Machine-learning estimates, not calculations

Q: What does estimated HSE06 give for As on O's site next to Zr on Hf's site in HfO2 [Pca21]?
A: The binding energy of the neutral pair is 0.06 eV.